| compound | space group | case | functional | remark | result |
|---|---|---|---|---|---|
| glassy Si–Ge–O–N (36.3 at.% Si, 1.9 at.% Ge, 32.8 at.% O and 29.1 at.% N) | - | - | ML-r²SCAN with HSE06's shift | a learned potential made the glass; this method failed a lab check | refractive index at 633 nm 1.757 |
| SrGe(BO3)2 | R-3, no. 148 | - | ML-r²SCAN + spin-orbit coupling | - | spin-splitting coefficient αVB 0.0000 eV Å |
| NbSe2(0001) (P63/mmc) on LaZn(100) (Pm-3m) | - | - | ML-r²SCAN+rVV10 | - | V_CPD 2.60 eV |
| Ho2GaC | R3m, no. 160 | - | ML-DFT-r2SCAN | - | imaginary part of the interband dielectric function at 3 eV 7.39 |
| SrTlTaO5 | C2/c | - | ML-r²SCAN shifted to the HSE06 gap | - | Abbe's number 19.0 |
| Y2HfNi2 | Immm, no. 71 | - | ML-DFT-r2SCAN | - | imaginary part of the interband dielectric function at 1.5 eV 26.7 |
| Pd4Se(100) (P-421c) on LaYO3(001) (Pnma) | - | - | ML-r²SCAN+rVV10 | - | smallest cross-interface atomic separation 2.08 Å |
| amorphous Al60Ti23Hf17 oxide | - | - | ML-r²SCAN with HSE06's shift | a learned potential made the glass; this method failed a lab check | refractive index at 633 nm 1.941 |
| MgSi(AsO4)2 | C2/c, no. 15 | - | ML-DFT-r2SCAN | - | Fröhlich electron-phonon coupling parameter for holes 5.0 |
| Ti3AlC(100) (Pm-3m) on SrZrO3(100) (Pm-3m) | - | - | ML-r²SCAN+rVV10 | - | smallest cross-interface atomic separation 2.01 Å |
| IrCuZn | P4/nmm, no. 129 | - | ML-DFT-r2SCAN | - | imaginary part of the interband dielectric function at 0.75 eV 35.7 |
| BaSrZn3 | Cmcm | - | ML-r²SCAN+rVV10 | - | electronic DOS g(EF) 0.82 per eV per atom |
| Ti3OCu2 | P4/mmm, no. 123 | - | ML-DFT-r2SCAN | - | θCW 153 K |
| Rh3Cu2Pt8 | Cmmm, no. 65 | - | ML-DFT-r2SCAN | - | rms Fermi velocity ⟨v_F²⟩^(1/2) 3.26 ×10⁵ m/s |
| Ac5Rh2 | C2/c | - | ML-DFT-r2SCAN | - | B/G ratio 2.70 |
| Re3PbO7 | C2221, no. 20 | - | ML-DFT-r2SCAN | - | largest atomic magnetic moment 0.47 μB |
| Cs4Rb4Au7Br | R3m, no. 160 | - | ML-DFT-r2SCAN | - | effective hole mass for density of states calculations 1.06 m0 |
| Fe2CoNiSe8 | I-4, no. 82 | - | ML-r²SCAN+rVV10 | - | visible light transmittance of a 10 nm film 28.4 % |
| Sc2TeS2 | Immm, no. 71 | - | ML-r²SCAN+rVV10 | - | energy separation between the two highest valence bands 0.500 eV |
| Sc4InSiH2 | P-6m2, no. 187 | - | ML-DFT-r2SCAN | - | SOC-corrected formation energy -0.62 eV per atom |
| CaZn5Si2 | Immm, no. 71 | - | ML-DFT-r2SCAN | - | worst-axis ρ0λ 31.0 ×10⁻¹⁶ Ω m² |
| Ca3GaRhO6 | R-3c | at 300 K | ML-DFT-r2SCAN | - | κL along c 4.6 W/(m·K) |
| CrIn2N4 | Fd-3m, no. 227 | - | ML-DFT-r2SCAN | - | tensile modulus 233 GPa |
| La2CuGe3 | P-6m2, no. 187 | - | ML-DFT-r2SCAN | - | energy of the lowest-lying plasmon 13.7 eV |